Neural-network predictions for known or invented materials (not simulated directly).

With ML-r²SCAN, without spin-orbit coupling, over all directions, we obtain for SnSrN₂ [P2₁/c, No. 14] a mean electron mass of 0.255 m_e.
With ML-r2SCAN meta-GGA, we obtain for Zn₂Nb₃TaZr₂O₁₆ [P2₁/c, No. 14] a mean electron mass of 2.57 m_e.
With ML-r²SCAN+rVV10, we obtain for Mg₂SrO₃ [Immm, No. 71] a mean electron mass of 0.46 m_e.
With ML-r2SCAN meta-GGA, we obtain for V₂TaB₃N₆ [P4₃2₁2, No. 96] a mean electron mass of 1.36 m_e.
With ML-r²SCAN+rVV10, we obtain for BiBa₃Sb [P2₁/c, No. 14] a mean electron mass of 0.39 m_e.
With ML-r²SCAN+rVV10, we obtain for Li3Zn2CdP3 [F-43m] a mean electron mass of 0.28 m_e.
Calculations on TlSbTeS [R3m, No. 160] with ML-r²SCAN+rVV10 yield a mean electron mass of 0.171 m_e.
With ML-r2SCAN meta-GGA, we obtain for GaAgBiF7 [Cmcm] a mean electron mass of 1.16 m_e.
Calculations on BaPbAsI [R3m] with ML-r²SCAN+rVV10 yield a mean electron mass of 0.33 m_e.
Calculations on C14H17As3S2 [P-1] with ML-r²SCAN+rVV10 yield a mean electron mass of 3.2 m_e.
Calculations on Mo₃PaI₆ [Im3̄, No. 204] with ML-r2SCAN meta-GGA yield a mean electron mass of 4.1 m_e.
With ML-r2SCAN meta-GGA, we obtain for BiHo3S6 [P21/m] a mean electron mass of 1.15 m_e.
With ML-r²SCAN+rVV10, we obtain for InMnF₅ [Immm, No. 71] a mean electron mass of 0.56 m_e.
Calculations on RhN₃O₉ [P2₁/m, No. 11] with ML-r2SCAN meta-GGA yield a mean electron mass of 5.7 m_e.
With ML-r2SCAN meta-GGA, we obtain for ZnCa₃O₄ [Pmn2₁, No. 31] a mean electron mass of 0.45 m_e.
With ML-r²SCAN+rVV10, we obtain for Be₆Mg₂Te₄SeS₃ [Aem2, No. 39] a mean electron mass of 0.43 m_e.
With ML-r²SCAN+U, we obtain for NiCu₂SiO₅ [C2/m, No. 12] a mean electron mass of 11.5 m_e.
With ML-r2SCAN meta-GGA, we obtain for PtAgKF₆ [P312, No. 149] a mean electron mass of 9.0 m_e.
Calculations on Be₂CuBP₄ [I4̄, No. 82] with ML-r2SCAN meta-GGA yield a mean electron mass of 0.42 m_e.
With ML-r2SCAN meta-GGA, we obtain for K3LiSe2 [P-4m2] a mean electron mass of 0.33 m_e.
With ML-r2SCAN meta-GGA, we obtain for Li2EuPSe2S2 [P-1] a mean electron mass of 0.87 m_e.
Calculations on AcK₂CsI₆ [R3, No. 146] with ML-r²SCAN+rVV10 yield a mean electron mass of 1.12 m_e.
Calculations on Ag₄Sc₂SbAsO₁₀ [I4/mmm, No. 139] with ML-r²SCAN+rVV10 yield a mean electron mass of 0.42 m_e.
Calculations on AuBiS₂ [Cm, No. 8] with ML-r²SCAN+rVV10 yield a mean electron mass of 0.30 m_e.